crystal & symmetry & case & method & remark & result \\
\hline
LaAcP2 & R-3m, no. 166 & Tb dopant on a La site, in the growth limit that most favours this defect & ML-r²SCAN+rVV10 with HSE06 band edges & further charges may be stable & energy of defect formation with the Fermi level at the gap centre 0.30 eV \\
LuBi3O6 & R-3, no. 148 & H in an interstitial position, in the growth limit that most favours this defect & ML-r²SCAN with HSE06 band edges & further charges may be stable & energy of defect formation with the Fermi level at the gap centre 0.30 eV \\
K2Zn(H2P2O7)2·2H2O & P-1, no. 2 & Cl dopant on an O site, in the growth limit that most favours this defect & ML-r²SCAN with HSE06 band edges & further charges may be stable & energy of defect formation with the Fermi level at the gap centre 1.73 eV \\
K6Rb2In2SeS12 & P21/m, no. 11 & Se on the S site, in the growth limit that most favours this defect & ML-r²SCAN+rVV10 with HSE06 band edges & further charges may be stable & energy of defect formation with the Fermi level at the gap centre 0.02 eV \\
Ta2RhIrAs2 & Pm, no. 6 & O dopant on an As site, in the growth limit that most favours this defect & ML-r²SCAN with HSE06 band edges & further charges may be stable & energy of defect formation with the Fermi level at the gap centre 5.61 eV \\
Al2O3 & Pbcn & Mg on Al's site, in the growth that favours it most & ML-r²SCAN with HSE06 band edges & further charges may be stable & energy of defect formation with the Fermi level at the gap centre 0.39 eV \\
AsNF2 & Cmc21, no. 36 & interstitial F, in the growth limit that most favours this defect & ML-r²SCAN+rVV10 with HSE06 band edges & further charges may be stable & energy of defect formation with the Fermi level at the gap centre 1.42 eV \\
CaPr2O4 & Fd-3m, no. 227 & Pr on the Ca site, in the growth limit that most favours this defect & ML-r²SCAN with HSE06 band edges & further charges may be stable & energy of defect formation with the Fermi level at the gap centre -1.67 eV \\
Zn3BeSe4 & P-43m, no. 215 & K dopant on a Zn site & an ML model of the study of a defect (r²SCAN, against HSE06's band edges) & further charges may be stable & defect formation energy for a midgap Fermi level, minimized over the allowed atomic chemical potentials 2.37 eV \\
double perovskite Sr2InNbO6 & P21/c, no. 14 & La dopant on a Sr site, in the growth limit that most favours this defect & ML-r²SCAN with HSE06 band edges & further charges may be stable & energy of defect formation with the Fermi level at the gap centre -0.80 eV \\
BaAl2(Ta2O7)2 & P-1, no. 2 & Cl dopant on an O site, in the growth limit that most favours this defect & ML-r²SCAN with HSE06 band edges & further charges may be stable & energy of defect formation with the Fermi level at the gap centre 0.21 eV \\
AgCdGaSe3 & Cm, no. 8 & vacancy on the Ga sublattice, in the growth limit that most favours this defect & ML-r²SCAN+rVV10 with HSE06 band edges & further charges may be stable & energy of defect formation with the Fermi level at the gap centre 1.50 eV \\
ordered Cd0.25Zn0.75S & Pmn21, no. 31 & Al dopant on a Zn site & an ML model of the study of a defect (r²SCAN, against HSE06's band edges, with one trapped carrier's self-interaction removed) & further charges may be stable & defect formation energy for a midgap Fermi level, minimized over the allowed atomic chemical potentials -0.39 eV \\
SrY2S4 & Pnma, no. 62 & Li dopant on an Y site, in the growth limit that most favours this defect & ML-r²SCAN with HSE06 band edges & further charges may be stable & energy of defect formation with the Fermi level at the gap centre 0.90 eV \\
DyCuW2O8 & P-1, no. 2 & Nb dopant on a W site & an ML model of the study of a defect (r²SCAN, against HSE06's band edges, with one trapped carrier's self-interaction removed) & further charges may be stable & defect formation energy for a midgap Fermi level, minimized over the allowed atomic chemical potentials 0.07 eV \\
Sr5Nb4O15 & P-3m1 & interstitial Nb, in the growth that favours it most & ML-r²SCAN with HSE06 band edges & further charges may be stable & energy of defect formation with the Fermi level at the gap centre -2.39 eV \\
CaCuSF & P4/nmm & Cl on F's site, in the growth that favours it most & ML-r²SCAN with HSE06 band edges & further charges may be stable & energy of defect formation with the Fermi level at the gap centre 2.57 eV \\
YPO4 & I41/amd, no. 141 & interstitial O, in the growth limit that most favours this defect & ML-r²SCAN with HSE06 band edges & further charges may be stable & energy of defect formation with the Fermi level at the gap centre 3.33 eV \\
Ba2PdAl2Si3S12 & I4/mcm & N on S's site & an ML model of the study of a defect (r²SCAN, against HSE06's band edges) & further charges may be stable & defect formation energy for a midgap Fermi level, minimized over the allowed atomic chemical potentials 2.95 eV \\
NbSe2Cl2 & P-1, no. 2 & Te dopant on a Cl site & an ML model of the study of a defect (r²SCAN+rVV10, against HSE06's band edges) & further charges may be stable & defect formation energy for a midgap Fermi level, minimized over the allowed atomic chemical potentials 0.98 eV \\
Hf3TiO8 & I-42m & Al on Ti's site, in the growth that favours it most & ML-r²SCAN with HSE06 band edges & further charges may be stable & energy of defect formation with the Fermi level at the gap centre -0.03 eV \\
CuNbO3 & C2/m & Te on O's site, in the growth that favours it most & ML-r²SCAN with HSE06 band edges & further charges may be stable & energy of defect formation with the Fermi level at the gap centre 3.08 eV \\
Bi2O2(SeO3) & Aem2 & interstitial Li, in the growth that favours it most & ML-r²SCAN+rVV10 with HSE06 band edges & further charges may be stable & energy of defect formation with the Fermi level at the gap centre 0.85 eV \\
ordered Mg0.25Hg0.5Cd0.25Te & I-42m, no. 121 & O dopant on a Te site, in the growth limit that most favours this defect & ML-r²SCAN+rVV10 with HSE06 band edges & further charges may be stable & energy of defect formation with the Fermi level at the gap centre 2.58 eV \\
Zn2TeS & Cm & S vacancy, in the growth that favours it most & ML-r²SCAN+rVV10 with HSE06 band edges & further charges may be stable & energy of defect formation with the Fermi level at the gap centre 1.88 eV \\
Na5Nd4Si4O16F & I-4, no. 82 & Te dopant on a Na site, in the growth limit that most favours this defect & ML-r²SCAN with HSE06 band edges & further charges may be stable & energy of defect formation with the Fermi level at the gap centre 2.30 eV \\
Hf3GeO8 & P-43m, no. 215 & H in an interstitial position, in the growth limit that most favours this defect & ML-r²SCAN with HSE06 band edges & further charges may be stable & energy of defect formation with the Fermi level at the gap centre 1.41 eV \\
ordered LiAsSe1.5S1.5 & R3m, no. 160 & vacancy on the As sublattice, in the growth limit that most favours this defect & ML-r²SCAN+rVV10 with HSE06 band edges & further charges may be stable & energy of defect formation with the Fermi level at the gap centre 1.37 eV \\
Li3NbSe2O2 & Cmm2, no. 35 & vacancy on the O sublattice, in the growth limit that most favours this defect & ML-r²SCAN with HSE06 band edges & further charges may be stable & energy of defect formation with the Fermi level at the gap centre 1.99 eV \\
BiSb7S12 & C2/m & Sb vacancy, in the growth that favours it most & ML-r²SCAN+rVV10 with HSE06 band edges & further charges may be stable & energy of defect formation with the Fermi level at the gap centre 0.50 eV \\
Ag2BeSnS4 & I-4 & P on S's site, in the growth that favours it most & ML-r²SCAN with HSE06 band edges & further charges may be stable & energy of defect formation with the Fermi level at the gap centre 1.55 eV \\
BaAl2O4 & P63, no. 173 & Se dopant on an Al site, in the growth limit that most favours this defect & ML-r²SCAN with HSE06 band edges & further charges may be stable & energy of defect formation with the Fermi level at the gap centre 2.85 eV \\